Estimates from a network trained on simulations for possibly hypothetical materials

ML-r2SCAN meta-GGA run on NbO(AsO4) (Cc), (010) surface, from the bulk band edges finished: ionization potential = 9.2 eV
ML-HSE06 hybrid DFT run on AcSi5H3O2N4·2H2O (P1, triclinic) finished: ion-clamped dielectric constant = 2.9